Neural-network predictions for materials that may not exist (not calculations)

We ran ML-DFT-HSE06 on CrV2O4 [I41/a] and found that its estimated band gap is 2.09 eV.
We ran ML-DFT-HSE06 on Sr3Si2O5I4 [P4212] and found that its estimated band gap is 4.95 eV.